Estimated by a model fitted to DFT

compound & method & remark & work of separation [J/m²] \\
\hline
Nb3Au(100)/CuScO2(11-20) junction & surrogate r²SCAN+rVV10 & this method failed a lab check: work of separation & 2.17 \\
P-6m2 WN(0001) on Pm-3m YMg(100) & surrogate r²SCAN+rVV10 & - & 5.31 \\
AuSn(0001)/CoGa3(111) junction & surrogate r²SCAN+rVV10 & - & 2.29 \\
CuAl(11-2)/TiN(100) junction & surrogate r²SCAN+rVV10 & - & 1.45 \\
Gd3NbO7(111)/ZnCN2(110) junction & surrogate r²SCAN+rVV10 & - & 1.4 \\
I4/mcm Ta5Ge3(110) on F-43m CdSe(110) & surrogate r²SCAN+rVV10 & this method failed a lab check: work of separation & 1.97 \\
NiGe(001)/K2Se3(010) junction & surrogate r²SCAN+rVV10 & this method failed a lab check: work of separation & 1.08 \\
tetragonal YSi2(001)/CaAg(010) junction & surrogate r²SCAN+rVV10 & - & 1.72 \\